Rough figures, taken from calculations and perturbed at random

Calculations on F at an interstitial site next to one B atom in place of a host Ga atom in wurtzite GaN (P63mc) with approximate HSE06 (remark: B_Ga–F_i can rearrange into a lower defect; F_i can rearrange into a lower defect) yield a binding energy at E_F = the conduction band's bottom of 0.24 eV.